ML estimates for known or invented materials (not first-principles results)

Ni9Sn2Bi3As3Ru6 (Immm); ML-r2SCAN; optical dielectric constant (real part, 633 nm): -3
BaIrIn4 (Pmma), (201) slab; ML-r2SCAN; direction-averaged surface stress (tensile positive): 0.7 N/m
hexagonal SrAs(10-10) covered by hexagonal Hf(0001); ML-r²SCAN+rVV10; shortest interatomic distance across the interface: 2.7 Å
Pb24MnNb15O64 (R3m); ML-r2SCAN; saturation magnetization: 0.03 T
TlCr3Se5 (C2/m); ML-r²SCAN and HSE06; strongest infrared line wavenumber: 244 1/cm
Sr12Ca12Mg5 (I4/mmm); ML-r2SCAN; elastic stiffness constant C33: 22 GPa
Rb2FeF5 (C2/c); ML-r²SCAN+U; phonon cut-off frequency ν_max: 570 1/cm
amorphous Si40In23Sn19Ga18 oxide; ML-r²SCAN+rVV10 (remark: a learned potential made the glass); average nearest-neighbor bond length: 1.91 Å
Sr2Pd7Al12 (P-6); ML-r2SCAN; 400–700 nm absorption cross section per volume of a sphere in water in the small-particle limit: 18 μm²/μm³
Ta2Ni4GeS6O5 (Cm); ML-r²SCAN+U; highest spin moment in any atom-centred sphere: 1.5 Bohr magnetons
Zn5TaRh6 (Cmmm); ML-r2SCAN; largest principal value of ωp: 4.7 eV
YbCuSi (P6_3/mmc); ML-r2SCAN; optical dielectric constant (real part, 633 nm): -10
RhGaS3 (Pnma), Ga on S's site, in the growth that favours it most; ML-r²SCAN with HSE06 band edges (remark: further charges may be stable); E_form at the VBM (q = 0): 2.8 eV
Zr2PdPt (Amm2); ML-r2SCAN; solar-weighted absorptance of an optically thick sample: 43 %
Na2MnP2O7 (P-1); ML-r2SCAN; largest phonon DOS gap: 236 1/cm
Mg4CoGa7Sn4As16 (I-4); ML-r²SCAN+rVV10; electronic density of states at the Fermi level N(EF): 0.11 per eV per atom